formula & space group & system & method & remark & result \\
\hline
Dy$_2$VCoS$_2$ & Cmcm & neutral sulfur vacancy (Vac$_{\mathrm{S}}$), S-rich & ML-r2SCAN meta-GGA & - & E$_{form}$ 4.77 eV \\
Cu3H10C13I9N3 & P21 & (30-1) surface & ML-r2SCAN meta-GGA & - & surface energy σ 0.05 J/m2 \\
Sn(100)/1L GeS junction & - & - & ML-r2SCAN+rVV10 & - & ideal work of separation (unrelaxed) 0.47 J/m2 \\
a-Ge$_{0.36}$Ga$_{0.28}$Se$_{0.28}$S$_{0.08}$ & - & - & ML-r2SCAN+D3 & a learned potential made the glass & per-atom formation energy -0.29 eV per atom \\
ThNbONSe$_2$ & P2$_1$ & - & ML-r2SCAN+rVV10 & - & incompressibility 110 GPa \\
Cu$_3$O$_2$(PtO$_3$) & P2$_1$/c & - & ML-r2SCAN+U+rVV10 & - & shear modulus 56 GPa \\
Ba$_2$MgWO$_6$ & Cmmm & - & ML-r2SCAN meta-GGA & - & electron effective mass m* 1.16 m0 \\
IrTa$_2$O$_6$ & P4$_2$/mnm & - & ML-r2SCAN meta-GGA & - & E$_{form}$ -2.37 eV per atom \\
YSnGeAs6O & P21/m & (110) surface & ML-r2SCAN meta-GGA & - & surface energy σ 0.51 J/m2 \\
Y$_3$Au$_3$Bi$_4$ & P3m1 & (01-11) slab & ML-r2SCAN+rVV10 & - & surface energy σ 0.91 J/m2 \\
CaSn$_{0.75}$Ti$_{0.25}$O$_3$/LaGa$_{0.75}$Sc$_{0.25}$O$_3$ heterostructure on YInO$_3$(001) & - & - & an ML model of a dielectric-dependent hybrid+SOC & this method failed a lab check & VBO (first layer − the second layer) -0.42 eV \\
Fr$_2$NaYbTi$_2$Br$_8$Cl$_6$ & Fm-3m & - & ML-r2SCAN+rVV10 & - & hole effective mass m$_p$* 2.19 m0 \\